Estimated by a model fitted to DFT

crystal & space group & case & theory & result \\
\hline
zinc-blende ZnS & F-43m & Ca in place of one Zn atom paired with substitutional Mo on the Zn sublattice & surrogate HSE06 & pair binding energy (Ca_Zn(0) + Mo_Zn(+2) → Ca_Zn–Mo_Zn(+2)) 0.11 eV \\
3C-SiC & - & one Lu atom in place of a host Si atom immediately neighbouring the Sn_C substitutional defect & ML-predicted HSE06 & binding energy at E_F = mid-gap 0.52 eV \\
wurtzite GaN & P63mc & O on N's site next to Re on Ga's site & surrogate HSE06 & fixed-charge binding energy (q = +1) 0.23 eV \\
c-Si & - & complex of a Pt atom occupying a Si site and an extra, interstitial Mn atom & ML-predicted HSE06 & energy gain upon Pt_Si(0) + Mn_i(+2) → Pt_Si–Mn_i(+2) 0.9 eV \\
hexagonal La2O3 & P-3m1 & S_O-Si_La pair & estimated HSE06 & pair binding energy (S_O(0) + Si_La(-1) → S_O–Si_La(-1)) 1.05 eV \\
bixbyite Y2O3 & - & Zn on Y's site next to interstitial Co & ML-predicted HSE06 & binding energy (positive if they attract) (Zn_Y(-1) + Co_i(0) → Zn_Y–Co_i(-1)) 0.75 eV \\
h-BN & P63/mmc & Ca_B-Na_B complex & estimated HSE06 & fixed-charge binding energy for Ca_B(-1) + Na_B(-1) → Ca_B–Na_B(-2) 1 eV \\
Si2N2O & Cmc21 & Cd at a Si site paired with Y in place of one Si atom & ML-estimated HSE06 & binding energy (positive if they attract) (Cd_Si(0) + Y_Si(+1) → Cd_Si–Y_Si(+1)) 1.08 eV \\
anatase TiO2 & I41/amd & S_O substitutional defect as a nearest neighbour of a vacant O site & ML-predicted HSE06 & charge-conserving binding energy for S_O(+2) + v_O(+2) → S_O–v_O(+4) 0.1 eV \\
zinc-blende GaAs & - & Al on Ga's site next to F on As's site & surrogate HSE06 & neutral binding energy 0.57 eV \\
HfZrO4 & Pc & P_Hf-V_O pair, an ordered alloy & ML-estimated HSE06 & reaction energy gain for P_Hf(-1) + v_O(0) → P_Hf–v_O(-1) 1.13 eV \\
C & Fd-3m & Mg occupying one C site with interstitial F as its nearest neighbour & ML-predicted HSE06 & fixed-charge binding energy for Mg_C(-2) + F_i(-1) → Mg_C–F_i(-3) -1.09 eV \\
SiGe, ordered as zinc blende (the real alloy is random) & - & single Hf atom replacing Si as a nearest neighbour of the Ru_Si substitutional defect & ML-predicted HSE06 & binding energy associated with Hf_Si(0) + Ru_Si(0) → Hf_Si–Ru_Si(0) 0.22 eV \\
rock-salt MgO & - & Al_Mg-Ti_Mg pair & estimated HSE06 & stabilization energy of the pair in Al_Mg(+1) + Ti_Mg(+1) → Al_Mg–Ti_Mg(+2) -0.38 eV \\
CuAu-type InGaAs2 & - & W-on-In substitution in the first coordination shell of Zn on the Ga sublattice, an ordered alloy & estimated HSE06 & equilibrium binding energy at the conduction band's bottom 0.3 eV \\
monoclinic ZrO2 & - & Be replacing a Zr atom beside B replacing a Zr atom & surrogate HSE06 & complex binding energy for total charge -1 1.12 eV \\
bixbyite In2O3 & Ia-3 & 1NN complex of substitutional Ca on the In site with interstitial Li & estimated HSE06 & neutral binding energy 2.55 eV \\
quartz-type GeO2 & - & N on O's site next to interstitial K & estimated HSE06 & binding energy evaluated at the conduction band's bottom 0.09 eV \\
theta-Al2O3 & C2/m & complex of one Ca atom in place of a host Al atom and a single As atom replacing Al at nearest-neighbour separation & ML-HSE06 & complex binding energy for total charge +1 1.24 eV \\
β-Ga2O3 & - & complex of Te substituting for O and Ti at a Ga site & ML-estimated HSE06 & neutral complex dissociation energy 0.02 eV \\
β-Si3N4 & P63/m & B in place of one Si atom paired with a Si vacancy & estimated HSE06 & binding energy at E_F = the conduction band's bottom -1.72 eV \\
cuprite Cu2O & - & Cl on O's site next to Si on O's site & ML-predicted HSE06 & binding energy (positive if they attract) (Fermi level at the conduction band's bottom) 0.11 eV \\
ferroelectric orthorhombic HfO2 & - & phosphorus at a hafnium site paired with a vacancy on the oxygen site & estimated HSE06 & charge-neutral pair binding energy 1.4 eV \\
cubic CdTe & - & first-neighbour pair formed by an extra Cr atom between lattice sites and one Al atom in place of a host Cd atom & estimated HSE06 & binding energy for all-neutral constituents 0.17 eV \\
bulk 2H-WS2 & - & substitutional Ca on the W site directly beside a single Ta atom replacing W & estimated HSE06 & binding energy of the complex formed via Ca_W(0) + Ta_W(-1) + h⁺ → Ca_W–Ta_W(0) 0.5 eV \\
hafnon, HfSiO4 & - & Lu on Hf's site next to Na on Hf's site & ML-predicted HSE06 & binding energy of the complex formed via Lu_Hf(0) + Na_Hf(+1) → Lu_Hf–Na_Hf(+1) 0.42 eV \\
zinc-blende GaSb & - & B_Ga-Mo_Ga pair & ML-predicted HSE06 & binding energy (positive if they attract) (B_Ga(0) + Mo_Ga(+1) → B_Ga–Mo_Ga(+1)) 0.03 eV \\
wurtzite ZnO & P63mc & substitutional Ti on the Zn site with one As atom in place of a host O atom as its nearest neighbour & ML-HSE06 & binding energy for E_F pinned at mid-gap 1.27 eV \\
zinc-blende InP & - & 1NN complex of a single As atom replacing In with substitutional Cd on the In site & ML-predicted HSE06 & binding energy with the Fermi level at mid-gap 0.6 eV \\
wurtzite AlN & P63mc & Ti on the Al sublattice directly beside an extra Ni atom between lattice sites & ML-estimated HSE06 & fixed-charge binding energy for Ti_Al(0) + Ni_i(0) → Ti_Al–Ni_i(0) 0.56 eV \\
cubic GaP & - & La on Ga's site next to interstitial Be & estimated HSE06 & binding energy (positive if they attract) (between neutral defects) 0.28 eV \\
rutile SnO2 & - & S on O's site next to interstitial Cr & ML-estimated HSE06 & association energy for S_O(0) + Cr_i(0) → S_O–Cr_i(0) 0.32 eV \\